Estimates, from a fitted model

Table. ML-estimated band gap energy [eV].
H3Sb = 4.22
O5SrYb2Zn = 3.75
In2Bi3.76Sb0.24Pb4S13 = 1.10
EuTa2ScO15Cl3 = 3.32
CeO8P2Rb2 = 2.52
Cl2FeKO3Zn2 = 2.92
BaCuS6Se2 (C2/c) = 1.88
Cd0.9Cu0.1HCl = 2.80
Hg0.1Ca5.9ZrSe8 = 2.23
In2Se2Te2Zn = 1.59
Al0.12Y0.88N = 2.10
AgBaFS = 2.79
K3Ta2AsSe9.9O1.1 = 1.56
Cd0.33Zn0.5S0.5Se0.67 = 2.11
Sn0.2Ir0.8C = 1.21
CsCu2NbSe4 = 1.99